Machine-learning estimates, not calculations

According to surrogate hybrid DFT (HSE06), Au on Si's site next to interstitial N in diamond cubic Si [Fd-3m] (remark: shallow levels aren't counted) has a transition level above valence band (0/-1) of 0.73 eV.
At the estimated hybrid DFT (HSE06) level, a defect pair of a W-for-Ga substitution and interstitial Na in β-gallium oxide shows a binding energy (positive if they attract) (W_Ga(+2) + Na_i(+1) → W_Ga–Na_i(+3)) of -0.69 eV.
At the ML-estimated hybrid DFT (HSE06) level, a defect pair of a Si-for-Hf substitution and interstitial Ni in monoclinic hafnium oxide shows a binding energy (positive if they attract) (Fermi level at mid-gap) of 1.27 eV.
According to ML-hybrid DFT (HSE06), Te on O's site next to interstitial H in monoclinic ZrO2 [P21/c] has a binding energy (positive if they attract) (Te_O(+2) + H_i(+1) → Te_O–H_i(+3)) of 0.14 eV.
According to surrogate hybrid DFT (HSE06), a defect pair of a Sc-for-C substitution and interstitial Cr in 4H-silicon carbide has a binding energy (positive if they attract) (Sc_C(+1) + Cr_i(+1) → Sc_C–Cr_i(+2)) of 1.43 eV.
According to ML-hybrid DFT (HSE06), a defect pair of a P-for-Ga substitution and interstitial H in gallium nitride (GaN) has a binding energy (positive if they attract) (between neutral defects) of 2.23 eV.
According to ML-predicted hybrid DFT (HSE06), Cr migration by the interstitial mechanism in GeO2 [P3121] (α-quartz, charge +1) has a migration barrier of 0.26 eV.
According to surrogate hybrid DFT (HSE06), a defect pair of an In-site vacancy and an O interstitial in bixbyite indium oxide has a binding energy (positive if they attract) (v_In(-3) + O_i(0) → v_In–O_i(-3)) of 0.67 eV.
At the ML-hybrid DFT (HSE06) level, a defect pair of an Al-for-W substitution and a Hf-for-W substitution in 2H-tungsten diselenide shows a binding energy (positive if they attract) (Al_W(-1) + Hf_W(-1) → Al_W–Hf_W(-2)) of 0 eV.
According to ML-estimated hybrid DFT (HSE06), Al on Zn's site next to interstitial Cr in ZnTe [F-43m] has a binding energy (positive if they attract) (Al_Zn(+1) + Cr_i(+1) → Al_Zn–Cr_i(+2)) of -0.23 eV.
At the estimated hybrid DFT (HSE06) level, a defect pair of a Zr-for-Al substitution and interstitial C in aluminum nitride (AlN) shows a binding energy (positive if they attract) (Zr_Al(+1) + C_i(-2) → Zr_Al–C_i(-1)) of 2.47 eV.
At the surrogate hybrid DFT (HSE06) level, a defect pair of interstitial Co and interstitial Fe in molybdenite (molybdenum disulfide) [P63/mmc, #194] (remark: shallow levels aren't counted) shows a transition level above valence band (+2/+1) of 0.58 eV.
At the ML-predicted DFT (r2SCAN) level, interstitial vanadium diffusion in rhombohedral lithium tantalate [R3c, #161] (q=+2) shows a migration barrier of 2.26 eV.
At the ML-hybrid DFT (HSE06) level, a vacancy of Zn next to interstitial Mn in wurtzite ZnO [P63mc] shows a binding energy (positive if they attract) (v_Zn(0) + Mn_i(+3) → v_Zn–Mn_i(+3)) of 4.12 eV.
According to ML-predicted hybrid DFT (HSE06), a defect pair of a Ge-for-Al substitution and interstitial N in alpha-alumina [R-3c, #167] has a binding energy (positive if they attract) (Fermi level at mid-gap) of 0.86 eV.
At the surrogate hybrid DFT (HSE06) level, diffusion of the P_O-V_O complex in bixbyite yttrium oxide [Ia-3, #206] (q=+1) shows a migration barrier of 2.01 eV.
According to estimated hybrid DFT (HSE06), interstitial Sn (Sn_i) diffusion in aluminum arsenide (AlAs) (q=+4) has a migration barrier of 2.3 eV.
At the surrogate hybrid DFT (HSE06) level, a defect pair of interstitial Cr and interstitial O in carbon (C) [Fd-3m, #227] shows a binding energy (positive if they attract) (between neutral defects) of 3.5 eV.
According to estimated hybrid DFT (HSE06), a defect pair of a Sn-for-In substitution and a Ta-for-Ga substitution in IGZO (InGaZnO4) [P2/m, #10] (an ordered alloy) has a binding energy (positive if they attract) (between neutral defects) of -0.5 eV.
At the ML-predicted DFT (r2SCAN) level, interstitial Cr (Cr_i) diffusion in cadmium telluride (CdTe) (q=+2) shows a migration barrier of 0.61 eV.
At the surrogate hybrid DFT (HSE06) level, a defect pair of a Sr-for-Hf substitution and an O interstitial in ordered Hf0.5Zr0.5O2 [Pc, #7] (an ordered alloy) (remark: shallow levels aren't counted) shows a transition level above valence band (0/-2) of 1.61 eV.
At the estimated hybrid DFT (HSE06) level, a defect pair of a Ga-for-Sr substitution and a Zn-for-Sr substitution in tetragonal strontium titanate [I4/mcm, #140] shows a binding energy (positive if they attract) (Ga_Sr(-1) + Zn_Sr(-2) → Ga_Sr–Zn_Sr(-3)) of 0.1 eV.
According to estimated hybrid DFT (HSE06), a defect pair of a Si-on-N antisite and a Zn-for-Si substitution in β-silicon nitride has a binding energy (positive if they attract) (Si_N(+2) + Zn_Si(0) → Si_N–Zn_Si(+2)) of 6.11 eV.
At the ML-estimated DFT (r2SCAN) level, interstitial Ta (Ta_i) diffusion in bixbyite scandium oxide [Ia-3, #206] (q=+1) shows a migration barrier of 2.22 eV.